At the ML-r2SCAN+rVV10 level, As<sub>2</sub>K<sub>3</sub>S<sub>8</sub>Sm in C2/c shows an electron density-of-states effective mass of 1.11 m_0.